ML-r2SCAN gives the (110) facet of TiNbSbO6 [P42/nbc] (from the bulk band edges) an E_vac − E_VBM of 6.70 eV. ML-HSE06 predicts that the (100) surface of YSbSe3 [P21/m] (from the bulk band edges) has an E_vac − E_VBM of 5.40 eV. ML-HSE06 predicts that the (1-10) facet of sodium pyrosulfate [P-1] (from the bulk band edges) has an E_vac − E_VBM of 8.83 eV. ML-r2SCAN gives the (10-10) facet of Si2O3F2 [P321] (from the bulk band edges) an E_vac − E_VBM of 10.06 eV.